* Ru<sub>2</sub>Si/ZnO(10-10) Schottky contact: ML-r2SCAN interface energy 1.43 J/m²
* Ca2SnS4 (space group I-4), S on Sn's site: ML-HSE06 (remark: further charges may be stable) transition level above valence band (+1/0) 1.28 eV
* La7ScAg4C4 (space group I4/mmm), (110) surface: ML-vdW-DF3-opt2 work function 2.80 eV
* KNaWS<sub>4</sub> (space group P2<sub>1</sub>/m, #11), (10-1) facet: an ML model of the study of adsorption in HSE06+D4 (starting from r²SCAN+rVV10's structures) adsorption energy of H2O by HSE06+D4 -0.57 eV
* Cu<sub>2</sub>IrO<sub>5</sub> (space group C2/c, #15): ML-HSE06 predicted band gap 0.45 eV
* Hf2GeTe2 (space group R-3m), (0001) surface: ML-r²SCAN+rVV10 surface energy 0.17 J/m2
* Li8Ta2Cr2Ag5Ru4 (space group C2/m): ML-HSE06 predicted band gap 0.00 eV
* Zn<sub>2</sub>Ni<sub>2</sub>As<sub>3</sub>S<sub>3</sub>Br<sub>2</sub> (space group C2/c, #15): ML-r²SCAN and r²SCAN+rVV10 static permittivity 11.0
* stack of two CrSeCl monolayers: ML-r²SCAN+rVV10 (remark: this method failed a lab check) work of separation 0.241 J/m²
* WSi2 on ZnS(001): ML-r2SCAN interface energy 2.04 J/m²
* HfO<sub>2</sub> with a CaAl metal gate: ML-r2SCAN (remark: a learned potential made the glass) unrelaxed work of separation 2.60 J/m²
* crystalline Mo3AlC4 on amorphous Al2O3 with 7 O/nm² between them: ML-r2SCAN (remark: a learned potential made the glass) unrelaxed work of separation 2.12 J/m²
* junction between In<sub>0.3125</sub>Al<sub>0.3125</sub>Ga<sub>0.375</sub>As<sub>0.75</sub>Sb<sub>0.25</sub> and MgTe on GaSb(001): ML-HSE06 with spin–orbit coupling (remark: this method failed a lab check) hole barrier from the first layer into the second 0.98 eV
* Zr<sub>6</sub>InBi (space group Pm-3, #200), (211) facet: ML-r2SCAN surface energy 1.50 J/m2
* CrRh<sub>2</sub>Pd (space group R-3m, #166): ML-r2SCAN plasma frequency 5.11 eV
* Bi3NiPtAuZn3 (space group P-6): ML-r2SCAN plasma frequency 4.45 eV
* orthorhombic MgB<sub>4</sub>(101)/tetragonal BaSe<sub>3</sub>(001) junction: ML-r²SCAN+rVV10 with HSE06 band edges valence offset (film less substrate) 1.56 eV
* Rb<sub>2</sub>Mg<sub>2</sub>S<sub>3</sub> (space group C2/c, #15): ML-r²SCAN+rVV10 mean lattice thermal conductivity with one isotope of each element at 300 K by the Boltzmann equation in r2SCAN 1.22 W/(m K)
* Fe<sub>4</sub>Mo<sub>2</sub>O<sub>9</sub> (space group P-1, #2): ML-r²SCAN+U mean electron mass 9.8 m_e
* Mg2ZnWN4 (space group P21/m): ML-r2SCAN mean linear thermal expansion at 300 K 6.0 ppm/K
* YGa<sub>3</sub>N<sub>4</sub> (space group I-42m, #121), temperature: 300: ML-r2SCAN mean lattice thermal conductivity with one isotope of each element at 300 K by the Boltzmann equation in r2SCAN 28.8 W/(m K)
* PrAl22O34 (space group P1, triclinic): ML-r2SCAN bulk modulus 210 GPa
* C<sub>14</sub>H<sub>12</sub>N<sub>2</sub>O<sub>4</sub> (space group P-1, #2), V<sub>C</sub>: ML-HSE06 (remark: further charges may be stable) transition level above valence band (0/-1) 3.14 eV
* C<sub>12</sub>H<sub>24</sub>GeO<sub>2</sub> (space group P-1, #2): ML-r²SCAN+rVV10 hole mass 10.4 m_e